# Surrogate-model predictions for possibly hypothetical materials (not calculations)

Q: What does ML-HSE06 give for Er1 H6 Ir1 in R-3m, rhombohedral?
A: The real part of the refractive index is 2.49.

Task: estimate the ML-HSE06 result for Ba8 Mn8 O21 in Pm, monoclinic.
Answer: real part of the refractive index 2.20

Task: estimate the ML-HSE06 result for BaCaCuO3 in C2/m.
Answer: real part of the refractive index 2.09

Q: What does ML-HSE06 give for La4NiOTe6 in P63mc?
A: The real part of the refractive index is 3.06.

Q: What does ML-HSE06 give for Be2Sn2As3S in Pnnm?
A: The real part of the refractive index is 3.21.

Q: What does ML-r2SCAN and r2SCAN+rVV10 give for S12 Sb7 Sc1 in C2/m, monoclinic?
A: The real part of the refractive index is 3.31.

Q: What does ML-r2SCANh, of the electrons alone, at long wavelengths give for C1 F6 N2 Nb2 in Cmmm, orthorhombic?
A: The real part of the refractive index is 1.612.

Task: estimate the ML-HSE06 result for AlCr(GdO3)2 in R-3.
Answer: real part of the refractive index 2.08

Task: estimate the ML-r2SCAN+U and HSE06 result for Ba2 Cl2 Mo1 O6 Se2 in Pnnm, orthorhombic.
Answer: real part of the refractive index 1.87

Q: What does ML-HSE06 give for Ca3 O6 Ti1 Zn1 in C2/c, monoclinic?
A: The real part of the refractive index is 1.98.

Q: What does ML-HSE06 give for Al1 O5 Sc1 Si1 in Pmma, orthorhombic?
A: The real part of the refractive index is 1.74.

Q: What does ML-HSE06 give for langasite-type Pb3Mn3(TeO6)(PO4)2?
A: The real part of the refractive index is 1.88.